Estimated by a model fitted to DFT

## PtGe (001) covered by IrGe (011)
surrogate r2SCAN+rVV10 results
interfacial work of separation: 3.09 J m⁻²

## Er2O2Se (0001) covered by TaN (11-20) (P-6m2)
surrogate r2SCAN+rVV10 results
remark: this method failed a lab check: work of separation
interfacial work of separation: 2.3 J m⁻²

## ScSe (100) covered by HfTe3 (001)
surrogate r2SCAN+rVV10 results
interfacial work of separation: 1.08 J m⁻²

## Bi2Al4O9 (001) covered by BaMoO3 (100)
surrogate r2SCAN+rVV10 results
remark: this method failed a lab check: work of separation
interfacial work of separation: 1.11 J m⁻²